# Surrogate-model predictions for known or invented materials (not calculations)

[ML-DFT (r2SCAN)] Ag2FeH10Na3Y (Cm, #8), temperature: 300: isotropic average of the lattice thermal conductivity tensor at 300 K without isotopic disorder (phonon Boltzmann equation, r2SCAN meta-GGA) = 2.06 W/(m·K)
[ML-r2SCAN with hybrid band edges] film of a-B0.7Mg0.3O1.35 on 4H-SiC (remark: a learned potential made the glass; this method failed a lab check): ΔE_c (B0.7Mg0.3O1.35 relative to 4H-SiC) = 2.36 eV
[ML-DFT (r2SCAN)] BaSr2Ge4N2 (R-3m): compression modulus = 61 GPa
[ML-r2SCAN with HSE06 band edges] Y4MnN5 (C2/m), interstitial N (remark: further charges may be stable): transition level ε(1-/0) measured from the VBM = 0.91 eV
[ML-r2SCAN+rVV10 with HSE06 band edges] olivine-structured Mg2SiO4(100) covered by Cu(001): n-type SBH = 3.30 eV
[ML-hybrid DFT (HSE06)] cesium beryllium gallium fluoride CsBe2GaF8 (R-3m, #166), (01-15) surface plane, from the bulk band edges: ionisation energy = 11.22 eV
[ML-DFT (r2SCAN)] strontium ruthenium carbide Sr8Ru2C (C2/m, #12): formation enthalpy = 0.08 eV atom⁻¹
[an ML model of a learned potential] amorphous Si64Ti19Y17 oxynitride with 39% N: ρ = 3.40 g cm⁻³
[ML-DFT (r2SCAN)] iron (I-43m, #217), dilute Si impurity: solution energy relative to the elemental solute = -1.03 eV
[ML-DFT (r2SCAN)] Zr3N on an a-Al2O3 substrate (remark: a learned potential made the glass): work of adhesion W_ad for rigid separation = 3.11 J m⁻²
[ML-DFT (r2SCAN)] CoGeS (P21): predicted bandgap energy = 0.40 eV
[ML-r2SCAN+U and HSE06] Pb2CrTaO6 (R32): electronic contribution to the dielectric constant = 5.89
[ML-r2SCAN+rVV10, from the Fermi surface] zirconium thallium zinc arsenide Zr3TlZn2As5 (C2/m, #12): mean plasma energy ħω_p = 3.10 eV
[ML-r2SCAN+rVV10 with HSE06 band edges] rhombohedral trifluoride-structured AlF3(01−12) covered by Hf(0001): n-type SBH = 2.77 eV
[ML-HSE06+SOC] AlAs0.1875Sb0.8125/Hg0.4375Cd0.5625S0.625Se0.375 on GaSb(001) (remark: this method failed a lab check): ΔE_v (AlAs0.1875Sb0.8125 relative to Hg0.4375Cd0.5625S0.625Se0.375) = 0.85 eV
[ML-r2SCAN with HSE06 band edges] ErZn12 on InGaAs2(110) (remark: this method failed a lab check; 4f levels left out): n-type SBH = -0.12 eV
[ML-DFT (r2SCAN)] a-Al16.1Y10Si8.1Sc4.2O61.6 (remark: a learned potential made the glass): ΔE_f = -3.34 eV atom⁻¹
[ML-DFT (r2SCAN)] intermetallic Ni5Pt6Ga (Immm, #71): formation enthalpy = -0.23 eV atom⁻¹
[ML-DFT (r2SCAN)] barium nickel ruthenium oxide Ba2NiRuO6 (R-3m, #166), (10-14) surface plane: work function φ = 4.65 eV
[an ML model of a learned potential] a-Ge2AsS7: ρ = 2.46 g cm⁻³
[ML-r2SCAN+rVV10] KN2O2Sc2Zr(20-25) (R-3m, #166): surface formation energy = 1.25 J m⁻²
[ML-DFT (r2SCAN)] VPd3/GaN(10-10): energy per unit interface area = 1.35 J m⁻²
[ML-DFT (r2SCAN)] largely disordered Y3Ba on an a-Al2O3 substrate, with 2 interfacial O atoms per nm² (remark: a learned potential made the glass): work of adhesion W_ad for rigid separation = 3.84 J m⁻²
[an ML model of a dielectric-dependent hybrid+SOC] KTa0.25Sb0.75O3/NaNbO3 on SrTiO3(001) (remark: this method failed a lab check): ΔE_v (KTa0.25Sb0.75O3 relative to NaNbO3) = -0.48 eV
[ML-DFT (r2SCAN)] intermetallic LaTi2Co (Pnma, #62): formation enthalpy = -0.01 eV atom⁻¹
[ML-DFT (r2SCAN)] a-Mg18.2Ga14.1Ta8.1O59.6 (remark: a learned potential made the glass): ΔE_f = -2.68 eV atom⁻¹
[ML-r2SCAN+rVV10] Ag2AlS4Sb(010) (Pmn2_1, #31), from the bulk band edges: ionisation energy = 5.79 eV
[ML-HSE06+SOC] In0.6875Al0.3125As0.6875Sb0.3125/In0.5625Al0.4375As0.125Sb0.875 heterojunction (substrate: GaSb(001)) (remark: this method failed a lab check): ΔE_v (In0.6875Al0.3125As0.6875Sb0.3125 relative to In0.5625Al0.4375As0.125Sb0.875) = -0.37 eV
[ML-r2SCAN with hybrid band edges] film of a-Sc0.6Ge0.4O1.7 on GaN (remark: a learned potential made the glass; this method failed a lab check): ΔE_c (Sc0.6Ge0.4O1.7 relative to GaN) = 1.67 eV
[ML-r2SCAN+rVV10] double-layer Zr2Te3 (remark: this method failed a lab check): work of separation = 0.364 J m⁻²
[ML-r2SCAN+rVV10 with HSE06 band edges] rock salt-structured LiCl(110) covered by Al(001): n-type SBH = 3.80 eV
[ML-DFT (r2SCAN)] Ge15O32Pt(130) (C2, #5), from the bulk band edges: ionisation energy = 7.80 eV